# Learned estimates of DFT results for possibly hypothetical materials

When glassy HfLuLaOxNy (Hf:Lu:La = 89:9:2, O:N = 64:36) is calculated with ML-r²SCAN+rVV10 (remark: a learned potential made the glass), the energy of formation is -2.99 eV atom⁻¹.

We ran ML-r²SCAN+rVV10 on glassy Se32Si2Te66 (remark: a learned potential made the glass) and found that its energy of formation is 0.09 eV atom⁻¹.